These calculated values have been blurred a little, so none is exact

| Formula | Symmetry | Case | Functional | Remark | Result |
|---|---|---|---|---|---|
| diamond-cubic Ge | - | B_Ge-Bi_Ge complex | approximate HSE06 | - | E_B (neutral) 0.63 eV |
| CaF2 | Fm-3m | diffusing Si interstitials in the +4 charge state, fluorite-type | approximate r2SCAN | 8 of the search's elastic bands or relaxations gave no result, which could hide a lower path; r2SCAN's barrier changed by -0.53 eV from the smaller supercell to the larger, so it may not be converged in the cell's size; Not every hop of the path was converged in the final supercell; The lowest form's or the saddle's largest moves, in the smaller cell and then in HSE06, add up to over 0.8 Å, so HSE06's value is less sure | diffusion barrier (in all three dimensions) 2.18 eV |
| fluorite CeO2 | - | vacancy left by a missing O atom and the Sc-on-Ce substitution side by side | approximate HSE06 | a lower state of Sc_Ce–v_O(0) may be missing; a lower state of v_O(+1) may be missing | fixed-charge binding energy (q = 0) 1.17 eV |
| o-HfO2 | Pca21 | Ta on the Hf sublattice in the first coordination shell of the N-on-O substitution | approximate HSE06 | some electrons of N_O–Ta_Hf(-8) may be the host's own; N_O–Ta_Hf(-8) may not be converged; some electrons of Ta_Hf(-5) may be the host's own; Ta_Hf(-5) may not be converged | reaction energy gain for N_O(-1) + Ta_Hf(-5) + 2 e⁻ → N_O–Ta_Hf(-8) -0.69 eV |
| alpha-quartz SiO2 | P3221 | first-neighbour pair formed by one C atom in place of a host O atom and substitutional Ga on the Si site | approximate HSE06 | C_O–Ga_Si(-3) may not be converged; C_O–Ga_Si can rearrange into a lower defect | pair binding energy (C_O(-2) + Ga_Si(-1) → C_O–Ga_Si(-3)) -1.55 eV |
| 2H-WSe2 | P63/mmc | vacant W site beside Mo in place of one W atom | approximate HSE06 | - | ε(0/-1) − E_V 0.27 eV |
| cubic In2O3 | - | Mo substituting for In paired with N on the O site | approximate HSE06 | the host may rearrange around Mo_In–N_O(+4) | fixed-charge binding energy for Mo_In(+3) + N_O(+1) → Mo_In–N_O(+4) -0.02 eV |
| 4H-SiC | P63mc | F occupying one C site next to P at a site normally held by C | approximate HSE06 | - | binding energy of the neutral pair 1.84 eV |
| InGaZnO4 | P2/m | Li on Zn's site next to interstitial F, an ordered alloy | approximate HSE06 | Li_Zn–F_i(+2) can rearrange into a lower defect; Li_Zn–F_i can rearrange into a lower defect; F_i can rearrange into a lower defect | complex binding energy with E_F at the valence band's top 0.31 eV |
| rutile SnO2 | P42/mnm | N on O's site next to interstitial H | approximate HSE06 | - | transition level above valence band (+1/0) 0.44 eV |
| cubic GaAs | - | Cu substituting for Ga in the first coordination shell of Si at a site normally held by Ga | approximate HSE06 | at or just beyond a band edge in HSE06 | (+1/0) level measured from the valence band maximum -0.23 eV |
| beta-Ga2O3 | - | nearest-neighbor pair of an O atom at an interstitial site and substitutional Si on the Ga sublattice | approximate HSE06 | - | binding energy (positive if they attract) (between neutral defects) 1.27 eV |
| diamond (C) | - | H at an interstitial site immediately neighbouring Sn occupying one C site | approximate HSE06 | - | binding energy (attraction positive) for Sn_C(0) + H_i(-1) → Sn_C–H_i(-1) 0.05 eV |
| LaAlO3 | R-3c | Hf(i) [+4], rhombohedral | approximate r2SCAN | In r2SCAN a form with the displaced host atom further from the guest, or the host further rearranged, lies up to 0.5 eV below the lowest compact form | migration energy (in all three dimensions) 3.31 eV |
| tetragonal SrTiO3 | I4/mcm | vacancy on the titanium site paired with interstitial hydrogen | approximate HSE06 | sensitive to the host's soft mode; the perfect host can distort, which the reference lacks; v_Ti can rearrange into a lower defect | binding energy (positive if they attract) (Fermi level at the conduction band's bottom) 1.69 eV |
| zincite (ZnO) | - | vacancy left by a missing Zn atom and Cl occupying one O site side by side | approximate HSE06 | - | energy released by the reaction Cl_O(+1) + v_Zn(-2) → Cl_O–v_Zn(-1) 2.29 eV |
| α-Al2O3 | - | Zr-on-Al substitution adjacent to one N atom in place of a host O atom | approximate HSE06 | N_O–Zr_Al(+4) may not be converged; the host may rearrange around N_O–Zr_Al(+4) | fixed-charge binding energy for N_O(+3) + Zr_Al(+1) → N_O–Zr_Al(+4) -0.68 eV |
| zinc-blende GaP | - | complex of cadmium in place of one gallium atom and a H_i interstitial | approximate HSE06 | - | transition level above valence band (0/-2) 1.64 eV |
| zinc-blende AlAs | - | interstitial Hf carrying total charge +1, unpaired electrons: 3 | approximate r2SCAN | If the spin changes on the way, to 1 unpaired electrons, the barrier in r2SCAN could be as low as 1.39 eV | migration barrier (in all three dimensions) 2.25 eV |
| Y2O3 | Ia-3 | +4 state of the Zr interstitial, bixbyite | approximate HSE06 | r2SCAN's barrier changed by -0.51 eV from the smaller supercell to the larger, so it may not be converged in the cell's size; In r2SCAN a form with the displaced host atom further from the guest, or the host further rearranged, lies up to 0.5 eV below the lowest compact form | diffusion barrier (in all three dimensions) 1.75 eV |
| wurtzite AlN | - | 0 state of C(N) diffusing via V(N) | approximate HSE06 | - | migration barrier (within the (0 0 1) plane) 4.97 eV |
| La2O3 | - | mobile interstitial Cl in charge state -1, hexagonal | approximate r2SCAN | In r2SCAN a form with the displaced host atom further from the guest, or the host further rearranged, lies up to 0.4 eV below the lowest compact form | kinetic barrier to long-range diffusion (within the (0 0 1) plane) 0.95 eV |
| alpha-SnO | P4/nmm | complex of a K_Sn substitution and an Y_Sn substitution | approximate HSE06 | - | binding energy for all-neutral constituents 1.11 eV |
| wurtzite GaN | - | In_Ga-In_Ga complex | approximate HSE06 | - | binding energy of the pair in charge state 0 0.44 eV |